Machine-learning estimates, not calculations

Within ML-estimated DFT-HSE06, B on Hf's site next to O on Hf's site in monoclinic HfO2 (P21/c) (remark: shallow levels aren't counted) is found to have a (0/1+) charge transition level above the VBM of 1.3 eV.
Within ML-DFT-HSE06, a defect pair of interstitial F and a W atom occupying a Ga lattice site (F<sub>i</sub>–W<sub>Ga</sub>) in CuAu-I ordered In<sub>0.5</sub>Ga<sub>0.5</sub>As (compositionally ordered alloy) is found to have a binding energy for neutral defects (energy cost of separating the pair) of 1.1 eV.
Within ML-estimated DFT-r2SCAN, diffusion of interstitial Mo in Al<sub>2</sub>O<sub>3</sub> (aluminum oxide) (R-3c, No. 167) (corundum, q = +4) is found to have a migration barrier of 3.79 eV.
A defect pair of interstitial F and an As atom occupying a N lattice site (F<sub>i</sub>–As<sub>N</sub>) in cubic BN was studied in surrogate DFT-HSE06 (remark: shallow levels aren't counted), where its (2+/3+) charge transition level above the VBM equals 0.07 eV.
Within ML-DFT-HSE06, a defect pair of a Re atom occupying a La lattice site and a Ga atom occupying a La lattice site (Re<sub>La</sub>–Ga<sub>La</sub>) in A-La<sub>2</sub>O<sub>3</sub> is found to have a binding energy for Ga<sub>La</sub><sup>2-</sup> + Re<sub>La</sub><sup>2-</sup> -> (Ga<sub>La</sub>-Re<sub>La</sub>)<sup>4-</sup> (energy cost of separating the pair) of 0.22 eV.
Within estimated DFT-HSE06, P on Ge's site next to Y on Ge's site in rutile GeO2 (P42/mnm) (remark: shallow levels aren't counted) is found to have a (0/1+) charge transition level above the VBM of 0.44 eV.
Within estimated DFT-HSE06, a defect pair of a Sr atom occupying a Si lattice site and a B atom occupying a Si lattice site (Sr<sub>Si</sub>–B<sub>Si</sub>) in alpha-quartz SiO<sub>2</sub> is found to have a binding energy for B<sub>Si</sub><sup>1-</sup> + Sr<sub>Si</sub><sup>2-</sup> -> (B<sub>Si</sub>-Sr<sub>Si</sub>)<sup>3-</sup> (energy cost of separating the pair) of -1.16 eV.
Within ML-DFT-r2SCAN, Ta migration by the vacancy mechanism in SiC (P63mc) (4H, on C's site, paired with a vacancy of C, charge 0) is found to have a migration barrier of 4.91 eV.
A defect pair of a Ti atom occupying a W lattice site and a Cl atom occupying a Se lattice site (Ti<sub>W</sub>–Cl<sub>Se</sub>) in 2H-WSe<sub>2</sub> (P6<sub>3</sub>/mmc, No. 194) was studied in ML-estimated DFT-HSE06 (remark: shallow levels aren't counted), where its (1-/0) charge transition level above the VBM equals 0.25 eV.
Within surrogate DFT-HSE06, a defect pair of a Sb atom occupying an Al lattice site and a Ba atom occupying an Al lattice site (Sb<sub>Al</sub>–Ba<sub>Al</sub>) in wurtzite AlN is found to have a binding energy for Fermi level at the conduction band minimum (energy cost of separating the pair) of -0.03 eV.
Within ML-estimated DFT-HSE06, a defect pair of an O atom occupying an As lattice site and a B atom occupying an Al lattice site (O<sub>As</sub>–B<sub>Al</sub>) in cubic AlAs (remark: shallow levels aren't counted) is found to have a (1-/0) charge transition level above the VBM of 1.35 eV.
A defect pair of a substitutional O dopant and a substitutional In dopant (O<sub>C</sub>–In<sub>C</sub>) in C (Fd-3m, No. 227) was studied in ML-predicted DFT-HSE06, where its binding energy for In<sub>C</sub><sup>0</sup> + O<sub>C</sub><sup>1+</sup> -> (In<sub>C</sub>-O<sub>C</sub>)<sup>1+</sup> (energy cost of separating the pair) equals 5 eV.
A defect pair of a S atom occupying a F lattice site and an As atom occupying a F lattice site (S<sub>F</sub>–As<sub>F</sub>) in α-CaF<sub>2</sub> was studied in ML-predicted DFT-HSE06, where its binding energy for As<sub>F</sub><sup>2+</sup> + S<sub>F</sub><sup>3+</sup> -> (As<sub>F</sub>-S<sub>F</sub>)<sup>5+</sup> (energy cost of separating the pair) equals 1.47 eV.
A defect pair of a Ga atom occupying a Si lattice site and an Al atom occupying a Si lattice site (Ga<sub>Si</sub>–Al<sub>Si</sub>) in HfSiO<sub>4</sub> (I4<sub>1</sub>/amd, No. 141) was studied in ML-predicted DFT-HSE06, where its binding energy for Al<sub>Si</sub><sup>0</sup> + Ga<sub>Si</sub><sup>1+</sup> -> (Al<sub>Si</sub>-Ga<sub>Si</sub>)<sup>1+</sup> (energy cost of separating the pair) equals 0.59 eV.
A defect pair of interstitial Mn and interstitial Co (Mn<sub>i</sub>–Co<sub>i</sub>) in diamond cubic Si was studied in ML-DFT-HSE06, where its binding energy for Co<sub>i</sub><sup>1+</sup> + Mn<sub>i</sub><sup>1+</sup> -> (Co<sub>i</sub>-Mn<sub>i</sub>)<sup>2+</sup> (energy cost of separating the pair) equals 0.06 eV.
Within estimated DFT-HSE06, a defect pair of the Si self-interstitial and an Ag atom occupying a Si lattice site (Si<sub>i</sub>–Ag<sub>Si</sub>) in β-Si<sub>3</sub>N<sub>4</sub> is found to have a binding energy for neutral defects (energy cost of separating the pair) of 7.41 eV.
A defect pair of a Zr atom occupying an Y lattice site and a Ga atom occupying an Y lattice site (Zr<sub>Y</sub>–Ga<sub>Y</sub>) in bixbyite Y<sub>2</sub>O<sub>3</sub> was studied in surrogate DFT-HSE06 (remark: shallow levels aren't counted), where its (1+/2+) charge transition level above the VBM equals 0.47 eV.
Ca on Zr's site next to Ni on Zr's site in monoclinic ZrO2 (P21/c) was studied in estimated DFT-HSE06 (remark: shallow levels aren't counted), where its (2-/1-) charge transition level below the CBM equals 3.64 eV.
Diffusion of interstitial Ni in Ga<sub>2</sub>O<sub>3</sub> (gallium oxide) (C2/m, No. 12) (β-phase, q = 0) was studied in ML-estimated DFT-HSE06, where its migration barrier equals 0.38 eV.
A defect pair of interstitial K and a N-on-O antisite defect (K<sub>i</sub>–N<sub>O</sub>) in sinoite (Si<sub>2</sub>N<sub>2</sub>O) was studied in estimated DFT-HSE06, where its binding energy for N<sub>O</sub><sup>0</sup> + K<sub>i</sub><sup>1+</sup> -> (N<sub>O</sub>-K<sub>i</sub>)<sup>1+</sup> (energy cost of separating the pair) equals 0.17 eV.
A defect pair of a C atom occupying a Te lattice site and a B atom occupying a Cd lattice site (C<sub>Te</sub>–B<sub>Cd</sub>) in zinc-blende CdTe (F-43m, No. 216) was studied in surrogate DFT-HSE06, where its binding energy for neutral defects (energy cost of separating the pair) equals 1.13 eV.
Within ML-predicted DFT-HSE06, a defect pair of a La atom occupying a Hf lattice site and a C atom occupying a Zr lattice site (La<sub>Hf</sub>–C<sub>Zr</sub>) in ordered Hf<sub>0.5</sub>Zr<sub>0.5</sub>O<sub>2</sub> (Pc, No. 7) (compositionally ordered alloy) (remark: shallow levels aren't counted) is found to have a (1+/2+) charge transition level above the VBM of 0.77 eV.
A defect pair of a Ta atom occupying a Ga lattice site and a Mg atom occupying a Ga lattice site (Ta<sub>Ga</sub>–Mg<sub>Ga</sub>) in zinc-blende GaAs was studied in ML-predicted DFT-HSE06, where its binding energy for Mg<sub>Ga</sub><sup>1-</sup> + Ta<sub>Ga</sub><sup>2+</sup> -> (Mg<sub>Ga</sub>-Ta<sub>Ga</sub>)<sup>1+</sup> (energy cost of separating the pair) equals 0.56 eV.
Within surrogate DFT-r2SCAN, diffusion of interstitial Nb in ZnO (zinc oxide) (P6<sub>3</sub>mc, No. 186) (wurtzite, q = +4) is found to have a migration barrier of 1.34 eV.
Within ML-DFT-HSE06, a defect pair of interstitial vanadium and an O atom occupying a P lattice site in zinc-blende InP (F-43m, No. 216) is found to have a binding energy for O<sub>P</sub><sup>1+</sup> + vanadium<sub>i</sub><sup>1+</sup> -> (O<sub>P</sub>-vanadium<sub>i</sub>)<sup>2+</sup> (energy cost of separating the pair) of 0.33 eV.
A defect pair of interstitial Ni and a Ti atom occupying a Ga lattice site (Ni<sub>i</sub>–Ti<sub>Ga</sub>) in zinc-blende GaP was studied in ML-DFT-HSE06 (remark: shallow levels aren't counted), where its (1-/0) charge transition level above the VBM equals 1.84 eV.
Within surrogate DFT-HSE06, a defect pair of a K atom occupying a Sn lattice site and a Be atom occupying a Sn lattice site (K<sub>Sn</sub>–Be<sub>Sn</sub>) in tetragonal SnO (remark: shallow levels aren't counted) is found to have a (1-/0) charge transition level below the CBM of 0.44 eV.
A defect pair of interstitial Fe and a Re atom occupying a Ga lattice site (Fe<sub>i</sub>–Re<sub>Ga</sub>) in wurtzite GaN was studied in surrogate DFT-HSE06, where its binding energy for Re<sub>Ga</sub><sup>1-</sup> + Fe<sub>i</sub><sup>0</sup> -> (Re<sub>Ga</sub>-Fe<sub>i</sub>)<sup>1-</sup> (energy cost of separating the pair) equals 1.06 eV.
The Zn–vacancy pair moving on the Si sublattice in CoSi<sub>2</sub> (cobalt silicide) (Fm-3m, No. 225) (fluorite-type) was studied in ML-predicted DFT-r2SCAN, where its migration barrier equals 1.79 eV.
Within ML-estimated DFT-HSE06, diffusion of interstitial Co in SnO<sub>2</sub> (tin oxide) (P4<sub>2</sub>/mnm, No. 136) (rutile, q = +1) is found to have a migration barrier of 0.53 eV.
Within ML-DFT-HSE06, a defect pair of a vanadium atom occupying a Si lattice site and a Sn atom occupying a Ge lattice site in zinc-blende Si<sub>0.5</sub>Ge<sub>0.5</sub> (F-43m, No. 216) (compositionally ordered alloy) (remark: shallow levels aren't counted) is found to have a (1-/0) charge transition level above the VBM of 0.68 eV.
A defect pair of interstitial Li and an Al atom occupying a Ce lattice site (Li<sub>i</sub>–Al<sub>Ce</sub>) in ceria (CeO<sub>2</sub>) (Fm-3m, No. 225) was studied in ML-estimated DFT-HSE06, where its binding energy for Al<sub>Ce</sub><sup>0</sup> + Li<sub>i</sub><sup>1+</sup> -> (Al<sub>Ce</sub>-Li<sub>i</sub>)<sup>1+</sup> (energy cost of separating the pair) equals 0.83 eV.